Approximate values from a learned model for real and hypothetical materials (not simulated directly).

With ML-HSE06, we obtain for a dysprosium substitutional on cadmium in CdMgTe2 (cadmium magnesium telluride) in I-42d (remark: further charges may be stable; 4f levels left out) a (+1/0) defect level below the bottom of the conduction band of 0.14 eV.

With ML-r2SCAN+rVV10, we obtain for C14Fr6MnKN2O8 in I41/a a second-order elastic constant C66 of 10.5 GPa.